HgCu₂SiTe₂Se₂ [C2, no. 5], Cu-site Mg by ML-HSE06 (remark: further charges may be stable) → transition level above valence band (+1/0) 0.84 eV
HfLuS₃ [Cmcm, no. 63] by ML-HSE06 → predicted band gap 0.00 eV
(001) AlCsSi surface [P4/nmm, no. 129] by ML-r²SCAN+rVV10 → surface energy 0.12 J/m2
CuInSe₂(101)/YOF(0001) stack by ML-r²SCAN+rVV10 (remark: this method failed a lab check) → work of separation 0.31 J/m²
GaBe₂Ge₂N₅ [C222₁, no. 20], Ge-site B by an ML model of the study of a defect (r²SCAN, against HSE06's band edges) (remark: further charges may be stable) → defect's formation energy in mid-gap, under the growth that favours it 1.49 eV
NaTa₀.₅Nb₀.₅O₃/KTaO₃ interface, coherently strained to (001)-oriented SrTiO₃ by an ML model of a dielectric-dependent hybrid with spin–orbit coupling (remark: this method failed a lab check) → electron barrier from the first layer into the second -0.06 eV
AlN(101̄0) with a CoAl(111) overlayer by ML-r²SCAN+rVV10 with HSE06 band edges (remark: this method failed a lab check) → electron barrier 2.81 eV
(010) Be₁₂Sb₄O₂₁ surface [Cmc2₁, no. 36] by ML-r2SCAN → surface energy 1.01 J/m2
(0001) AlGa₂Pt₄Y surface [R3̄m, no. 166] by ML-r2SCAN → surface energy 1.34 J/m2
P63/mmc CaIn2P2(0001) on Fd-3m MgSc2S4(110) by ML-r²SCAN+rVV10 with HSE06 band edges → valence offset (film less substrate) 2.09 eV
SnInPS₄ [P4₂/mmc, no. 131] by ML-r²SCAN+rVV10 → mean electron mass 0.44 m_e
ZrSi₂(010)/MoGe₂(001) stack by ML-r²SCAN+rVV10 (remark: this method failed a lab check) → work of separation 3.44 J/m²